crystal, theory, interface energy per unit area [J m⁻²]
TiB2 on In2AsP(001), ML-r²SCAN, 2.0